Output of a DFT surrogate for real and hypothetical materials:

Crystal & Space group & Theory & ΔHf [eV atom⁻¹] \\
\hline
Ag3Au15Co2Mg6Zn10 & I4/mmm, No. 139 & ML-r²SCAN & -0.3 \\